Approximate values from a learned model for known or invented materials.

When amorphous Si39Mg36Ti25 oxide is calculated with an ML model of a learned potential, the ρ is 3.0 g/cm³.
When amorphous S-Si-Sb (16 at.% Si and 6 at.% Sb, balance S) is calculated with an ML model of a learned potential, the ρ is 2.1 g/cm³.
When amorphous Ta43Al33Si24 oxide is calculated with an ML model of a learned potential, the ρ is 4.6 g/cm³.
We ran an ML model of a learned potential on amorphous Se-Ge-Si (27 at.% Ge and 17 at.% Si, balance Se) and found that its ρ is 3.9 g/cm³.
We ran an ML model of a learned potential on amorphous Sb22Ge11Te67 and found that its ρ is 5.8 g/cm³.
We ran an ML model of a learned potential on amorphous GeAlTiON (24.9 at.% Ge, 9.2 at.% Al, 2.6 at.% Ti, 52.6 at.% O and 10.8 at.% N) and found that its ρ is 3.5 g/cm³.
We ran an ML model of a learned potential on amorphous Ge52Si20As8Se20 and found that its ρ is 4.4 g/cm³.
We ran an ML model of a learned potential on amorphous S33Se67 and found that its ρ is 3.4 g/cm³.
We ran an ML model of a learned potential on amorphous silicon tantalum scandium oxide (Si0.49Ta0.41Sc0.1O2.155) and found that its ρ is 4.4 g/cm³.
When amorphous Mg63Al24S13 oxide is calculated with an ML model of a learned potential, the ρ is 2.9 g/cm³.
We ran an ML model of a learned potential on amorphous YSiON (27.4 at.% Y, 14.1 at.% Si, 36.9 at.% O and 21.6 at.% N) and found that its ρ is 4.5 g/cm³.
When amorphous As-Te-Si-Ge-Se (30 at.% Te, 15 at.% Si, 13 at.% Ge and 12 at.% Se, balance As) is calculated with an ML model of a learned potential, the ρ is 4.5 g/cm³.
When amorphous Al48Si40Sc6Ti6 oxynitride with 26% N is calculated with an ML model of a learned potential, the ρ is 2.9 g/cm³.
When amorphous SiScYON (24.7 at.% Si, 10 at.% Sc, 1.1 at.% Y, 60.3 at.% O and 3.9 at.% N) is calculated with an ML model of a learned potential, the ρ is 2.7 g/cm³.
We ran an ML model of a learned potential on amorphous Te-S-Si (30 at.% S and 18 at.% Si, balance Te) and found that its ρ is 3.9 g/cm³.
We ran an ML model of a learned potential on amorphous silicon magnesium yttrium oxide (Si0.46Mg0.41Y0.13O1.525) and found that its ρ is 3.0 g/cm³.
When amorphous SiTiON (30.1 at.% Si, 4.5 at.% Ti, 57.5 at.% O and 7.8 at.% N) is calculated with an ML model of a learned potential, the ρ is 2.4 g/cm³.
When amorphous Si55Sr28Y17 oxynitride with 31% N is calculated with an ML model of a learned potential, the ρ is 3.7 g/cm³.
When amorphous SiZrON (33.4 at.% Si, 3.3 at.% Zr, 43 at.% O and 20.3 at.% N) is calculated with an ML model of a learned potential, the ρ is 2.8 g/cm³.
We ran an ML model of a learned potential on amorphous Ge44Al33Dy23 oxide and found that its ρ is 4.2 g/cm³.
When amorphous lanthanum silicon tantalum aluminum oxide (La0.55Si0.25Ta0.13Al0.07O1.755) is calculated with an ML model of a learned potential, the ρ is 5.5 g/cm³.
When amorphous SiTiON (18.6 at.% Si, 17.8 at.% Ti, 45.2 at.% O and 18.4 at.% N) is calculated with an ML model of a learned potential, the ρ is 3.3 g/cm³.
We ran an ML model of a learned potential on amorphous S-Ge-Ga-As (24 at.% Ge, 17 at.% Ga and 16 at.% As, balance S) and found that its ρ is 3.8 g/cm³.
We ran an ML model of a learned potential on amorphous SiAlON (24.5 at.% Si, 11.5 at.% Al, 59.5 at.% O and 4.5 at.% N) and found that its ρ is 2.4 g/cm³.
We ran an ML model of a learned potential on amorphous aluminum lanthanum tantalum silicon oxide (Al0.35La0.32Ta0.18Si0.15O1.755) and found that its ρ is 5.2 g/cm³.
When amorphous As33Sb67 is calculated with an ML model of a learned potential, the ρ is 5.7 g/cm³.
We ran an ML model of a learned potential on amorphous Sr54Si46 oxynitride with 6% N and found that its ρ is 3.7 g/cm³.
We ran an ML model of a learned potential on amorphous S-Se-Ge-As (25 at.% Se, 22 at.% Ge and 17 at.% As, balance S) and found that its ρ is 3.3 g/cm³.
When amorphous SiTiON (23.6 at.% Si, 10.6 at.% Ti, 60.5 at.% O and 5.3 at.% N) is calculated with an ML model of a learned potential, the ρ is 2.7 g/cm³.
When amorphous As2Se3 is calculated with an ML model of a learned potential, the ρ is 4.2 g/cm³.
When amorphous gallium titanium strontium oxide (Ga0.42Ti0.29Sr0.29O1.5) is calculated with an ML model of a learned potential, the ρ is 4.3 g/cm³.
We ran an ML model of a learned potential on amorphous S-Ge-Si (12 at.% Ge and 7 at.% Si, balance S) and found that its ρ is 2.0 g/cm³.